ML-r2SCAN+rVV10 with HSE06 band edges gives 1L-h-BN contacted by Ga(010) (remark: this method failed a lab check) a Schottky barrier height for electrons of 3.3 eV.

ML-r2SCAN+rVV10 predicts that C8H6F6Sr in P-1, No. 2 has an estimated band gap of 4.4 eV.

ML-HSE06 gives CsK2Ge2Br7 in C2/m an estimated band gap of 1.7 eV.

an ML model of a dielectric-dependent hybrid + SOC gives the KNbO3–PbZrO3 heterointerface on LaAl0.25Sc0.75O3(001) (remark: this method failed a lab check) a valence band offset Ev(KNbO3) − Ev(PbZrO3) of -0.8 eV.